Neural-network predictions for real and hypothetical materials (not first-principles results):

We ran ML-r2SCAN with hybrid band edges on amorphous Pt$_{0.7}$La$_{0.3}$O$_{1.59}$N$_{0.18}$/GaN (remark: a learned potential made the glass; this method failed a lab check) and found that its conduction-band offset ΔE$_{c}$ (barrier for electrons) is 0.87 eV.
We ran ML-r2SCAN with hybrid band edges on amorphous Ho2O3 on GaN (remark: a learned potential made the glass; this method failed a lab check; 4f levels left out) and found that its conduction-band offset ΔE$_{c}$ (barrier for electrons) is 1.23 eV.
We ran ML-r2SCAN with hybrid band edges on amorphous Y0.9Ta0.1O1.6 on Si (remark: a learned potential made the glass; this method failed a lab check) and found that its conduction-band offset ΔE$_{c}$ (barrier for electrons) is 1.64 eV.
When amorphous Ba2Ta2O7 on Ge is calculated with ML-r2SCAN with hybrid band edges (remark: a learned potential made the glass; this method failed a lab check), the conduction-band offset ΔE$_{c}$ (barrier for electrons) is 2.57 eV.
When amorphous Si$_{0.8}$La$_{0.2}$O$_{1.9}$/Ge is calculated with ML-r2SCAN with hybrid band edges (remark: a learned potential made the glass; this method failed a lab check), the conduction-band offset ΔE$_{c}$ (barrier for electrons) is 4.03 eV.
When amorphous PrScO$_{3}$/4H-SiC is calculated with ML-r2SCAN with hybrid band edges (remark: a learned potential made the glass; this method failed a lab check; 4f levels left out), the conduction-band offset ΔE$_{c}$ (barrier for electrons) is 0.21 eV.
When amorphous Sc$_{2}$Zr$_{2}$O$_{7}$/GaAs is calculated with ML-r2SCAN with hybrid band edges, after melting in r2SCAN (remark: this method failed a lab check), the conduction-band offset ΔE$_{c}$ (barrier for electrons) is 1.74 eV.
When amorphous Ba$_{0.6}$La$_{0.4}$O$_{1.2}$/GaN is calculated with ML-r2SCAN with hybrid band edges (remark: a learned potential made the glass; this method failed a lab check), the conduction-band offset ΔE$_{c}$ (barrier for electrons) is 1.09 eV.
We ran ML-r2SCAN with hybrid band edges on amorphous Si$_{x}$Hf$_{1-x}$O$_{2}$ (x = 0.6)/ML WSe$_{2}$ (remark: a learned potential made the glass; this method failed a lab check) and found that its conduction-band offset ΔE$_{c}$ (barrier for electrons) is 1.85 eV.
When amorphous ZrMgO3 on GaN is calculated with ML-r2SCAN with hybrid band edges (remark: a learned potential made the glass; this method failed a lab check), the conduction-band offset ΔE$_{c}$ (barrier for electrons) is 1.53 eV.
We ran ML-r2SCAN with hybrid band edges on amorphous In0.8Sn0.2O1.6 on GaN (remark: a learned potential made the glass; this method failed a lab check) and found that its conduction-band offset ΔE$_{c}$ (barrier for electrons) is -1.52 eV.
When amorphous Zr0.8Er0.2O1.9 on 4H-SiC is calculated with ML-r2SCAN with hybrid band edges (remark: a learned potential made the glass; this method failed a lab check; 4f levels left out), the conduction-band offset ΔE$_{c}$ (barrier for electrons) is 0.30 eV.
We ran ML-r2SCAN with hybrid band edges on amorphous Hf0.6Ti0.4O2 on GaSb (remark: a learned potential made the glass; this method failed a lab check) and found that its conduction-band offset ΔE$_{c}$ (barrier for electrons) is 1.44 eV.
When amorphous In$_{0.7}$La$_{0.3}$O$_{1.5}$/4H-SiC is calculated with ML-r2SCAN with hybrid band edges (remark: a learned potential made the glass; this method failed a lab check), the conduction-band offset ΔE$_{c}$ (barrier for electrons) is -1.79 eV.
When amorphous CaO/4H-SiC is calculated with ML-r2SCAN with hybrid band edges (remark: a learned potential made the glass; this method failed a lab check), the conduction-band offset ΔE$_{c}$ (barrier for electrons) is -0.60 eV.
When amorphous Nd$_{2}$O$_{3}$/Ga$_{2}$AsP is calculated with ML-r2SCAN with hybrid band edges (remark: a learned potential made the glass; this method failed a lab check; 4f levels left out), the conduction-band offset ΔE$_{c}$ (barrier for electrons) is 1.26 eV.
When amorphous Be$_{0.8}$Al$_{0.2}$O$_{1.1}$/SiGe$_{3}$ is calculated with ML-r2SCAN with hybrid band edges (remark: a learned potential made the glass; this method failed a lab check), the conduction-band offset ΔE$_{c}$ (barrier for electrons) is 3.40 eV.
We ran ML-r2SCAN with hybrid band edges on amorphous Ta$_{0.5}$Tm$_{0.5}$O$_{1.71}$N$_{0.19}$/ML WS$_{2}$ (remark: a learned potential made the glass; this method failed a lab check; 4f levels left out) and found that its conduction-band offset ΔE$_{c}$ (barrier for electrons) is 1.59 eV.
We ran ML-r2SCAN with hybrid band edges on amorphous GaO$_{1.29}$P$_{0.14}$/ML WS$_{2}$ (remark: a learned potential made the glass; this method failed a lab check) and found that its conduction-band offset ΔE$_{c}$ (barrier for electrons) is 0.02 eV.
We ran ML-r2SCAN with hybrid band edges on amorphous Ba0.9B0.1O1.05 on GaN (remark: a learned potential made the glass; this method failed a lab check) and found that its conduction-band offset ΔE$_{c}$ (barrier for electrons) is 0.86 eV.
We ran ML-r2SCAN with hybrid band edges on amorphous Mg0.8La0.2O1.1 on Si (remark: a learned potential made the glass; this method failed a lab check) and found that its conduction-band offset ΔE$_{c}$ (barrier for electrons) is 1.62 eV.
When amorphous Ge$_{0.6}$Al$_{0.4}$O$_{1.8}$/4H-SiC is calculated with ML-r2SCAN with hybrid band edges (remark: a learned potential made the glass; this method failed a lab check), the conduction-band offset ΔE$_{c}$ (barrier for electrons) is 0.22 eV.
We ran ML-r2SCAN with hybrid band edges on amorphous La$_{0.8}$Ti$_{0.2}$O$_{1.16}$Sb$_{0.29}$/GaN (remark: a learned potential made the glass; this method failed a lab check) and found that its conduction-band offset ΔE$_{c}$ (barrier for electrons) is 1.20 eV.
We ran ML-r2SCAN with hybrid band edges on amorphous Pr$_{0.6}$Tm$_{0.4}$O$_{1.5}$/InP (remark: a learned potential made the glass; this method failed a lab check; 4f levels left out) and found that its conduction-band offset ΔE$_{c}$ (barrier for electrons) is 2.36 eV.